Calculated results with some random noise added

compound & space group & system & theory & remark & (2+/+) double donor level below the conduction band [eV] \\
\hline
monoclinic hafnium(IV) oxide & P2$_1$/c & Si$_\text{Hf}$–Al$_\text{Hf}$ center & approximate HSE06 & the host may rearrange around Al_Hf–Si_Hf(+1); the host may rearrange around Al_Hf–Si_Hf(+2) & 4.73 \\